# Predictions of a model fitted to DFT for materials that may not exist

With ML-r²SCAN, we obtain for ZnRhRuV (100) (space group F-43m, no. 216) a work function φ of 3.92 eV.
Calculations on Al2Sc2Pr (110) (space group I4/mmm, no. 139) with ML-r²SCAN yield a work function φ of 3.57 eV.
With ML-r²SCAN, we obtain for RuTi (105) (space group P4/mmm, no. 123) a work function φ of 4.10 eV.
With ML-r²SCAN, we obtain for RuFe3ZrSc (10-17) (space group R3m, no. 160) a work function φ of 3.65 eV.
With ML-r²SCAN, we obtain for V2HfCuN5 (001) (space group Cmcm, no. 63) a work function φ of 5.17 eV.
Calculations on the (100) surface of CrZr2S (space group P42/n) with ML-r²SCAN yield a work function φ of 3.51 eV.
With ML-PBEsol, we obtain for Sn9B2N4 (01-14) (space group P-3c1, no. 165) a work function φ of 4.22 eV.
Calculations on the (100) surface of Ni8Si (space group I4/mmm) with ML-r2SCAN+rVV10 yield a work function φ of 4.67 eV.
Calculations on Pd4SrSi (211) (space group I-43m, no. 217) with ML-r²SCAN yield a work function φ of 3.72 eV.
Calculations on Co3AgMo2 (10-12) (space group P63/mmc, no. 194) with ML-r²SCAN yield a work function φ of 4.28 eV.
Calculations on PtPbC2 (113) (space group P-4m2, no. 115) with ML-r²SCAN yield a work function φ of 4.39 eV.
With ML-r²SCAN, we obtain for Nb4Ti2Ga (01-12) (space group R-3m, no. 166) a work function φ of 3.75 eV.